Estimated by a model fitted to DFT

crystal	symmetry	case	theory	result
wurtzite ZnO	-	S_O-Ta_Zn complex	ML-estimated HSE06	defect-pair binding energy for S_O(0) + Ta_Zn(+1) → S_O–Ta_Zn(+1) -0.01 eV
zinc-blende CdTe	-	Ca on Cd's site next to Ga on Cd's site	surrogate HSE06	binding energy with the Fermi level at the conduction band's bottom 0.08 eV
beta-Ga2O3	-	Na_Ga-P_Ga pair	ML-predicted HSE06	binding energy (positive if they attract) (between neutral defects) 6.85 eV
wurtzite GaN	P63mc	substitutional As on the Ga sublattice next to Sc replacing a Ga atom	ML-estimated HSE06	pair binding energy (As_Ga(+2) + Sc_Ga(0) → As_Ga–Sc_Ga(+2)) 0.13 eV
monoclinic ZrO2	P21/c	nearest-neighbor pair of In in place of one Zr atom and Al replacing a Zr atom	estimated HSE06	binding energy associated with Al_Zr(0) + In_Zr(0) → Al_Zr–In_Zr(0) 1.53 eV
diamond cubic Si	Fd-3m	interstitial Cu atom directly beside an extra Cu atom between lattice sites	ML-HSE06	binding energy (Fermi level at the valence band's top) -0.21 eV
bulk 2H-MoS2	-	Re_Mo-Ti_Mo pair	ML-estimated HSE06	neutral complex dissociation energy 1.28 eV
bulk 2H-WSe2	-	Na on W's site next to a vacancy of W	ML-estimated HSE06	binding energy (positive if they attract) (Na_W(0) + v_W(0) → Na_W–v_W(0)) 2.54 eV